# Approximate values from a learned model

With ML-r²SCAN+rVV10, we obtain for Mo(110) on TiC(110) (rock salt type) a spacing of 1.48 Å.
Calculations on Cu(111) on B-ended YB$_2$(0001) (aluminium diboride type) with ML-r²SCAN+rVV10 yield a spacing of 1.76 Å.